Approximate values from a learned model for known or invented materials (not simulated directly)

## Al₃AsS₃ [P3m1, No. 156]
ML-r2SCAN+rVV10 results
electron band mass: 0.44 m0

## KSb(AsO₄)₂ [C2/m, No. 12]
ML-r²SCAN results
electron band mass: 0.60 m0

## VP4O12 [C2/c]
ML-r²SCAN results
electron band mass: 17.5 m0

## Ba₂MgO₃ [R3, No. 146]
ML-r²SCAN results
electron band mass: 0.71 m0

## MnLa₂VO₆ [R-3, No. 148]
ML-r2SCAN+U results
electron band mass: 3.2 m0

## In2B6TeH13S [P-1]
ML-r2SCAN+rVV10 results
electron band mass: 1.29 m0

## GdAuS2 [R-3m]
ML-r2SCAN+rVV10 results
electron band mass: 0.71 m0

## Cs₄Bi₂CdBr₁₂ [R-3m, No. 166]
ML-r2SCAN+rVV10 results
electron band mass: 0.48 m0